Al4Fe8Pt3Rh9 [P-3m1] by ML-r2SCAN → elastic shear modulus 87 GPa
lanthanum gallium silicide LaGa3Si [I4mm] by ML-r2SCAN → elastic shear modulus 22.3 GPa
Ca7CdO16 [C2] by ML-r2SCAN → elastic shear modulus 45.2 GPa
magnesium mercury antimonide MgHg2Sb2 [P-3m1] by ML-r2SCAN → elastic shear modulus 11.8 GPa